Estimated by a model fitted to DFT

{"formula": "VNi3(001)/Pt(111)", "xc": "estimated r²SCAN+rVV10", "work of separation (WoS) [J/m²]": 5.82}
{"formula": "P4/mmm MnPd(101) on Pnma Sb2Se3(101)", "xc": "estimated r²SCAN+rVV10", "remark": "this method failed a lab check: work of separation", "work of separation (WoS) [J/m²]": 1.82}